Estimates, from a fitted model

Columns: ML-estimated highest optical phonon frequency [cm⁻¹]; ML-estimated Young's modulus [gigapascals]; ML-estimated bulk modulus [GPa]; ML-estimated coefficient of thermal expansion [10⁻⁶/K]
Cu17N4: 600 118 121 14.4
CeHS: 790 120 76 13.7
GeO6Ru2: 780 260 247 6.5
Ca2Zn7Sb4As2: 220 52 54 15.8
germanium dichloride (GeCl2): 310 22.8 19.2 28.2
Cr2MnSe4: 280 73 71 8.4
Bi2O12Pb3Sb2Zn: 720 92 76 10.9
F3KRb: 350 23.4 24.2 34.1
Cl3KZn: 320 22.6 17.3 29.8
BiS6V2Zn: 430 65 54 11.6
Sc1.96Al0.04O3 [Ia-3]: 700 231 190 8.7
CaSi2N2S2: 900 115 74 8.6
B3MnSm: 830 331 176 8.2
germanium diphosphide (GeP2): 430 76 41.5 13.3
Al0.08B1.92C2Gd: 1300 239 128 9.1
SrCd2As0.04P1.96: 260 88 60 13.7
CsN2Ru: 990 64 50 17.3
Cs2F6KSm: 440 39.5 31.8 27.7
F9NiPbSb: 640 55 41.3 19.4
Cl6OsRb2: 350 18.3 15.3 33.6
cubic AgBi2Cl7 [Fd-3m, cubic]: 280 24.0 30.0 23.3
SrCoSi2: 410 135 83 12.5
Al3H21Li10Mg: 1600 62 33.1 20.2
Hf0.7452Ru0.0648O2: 860 181 167 5.0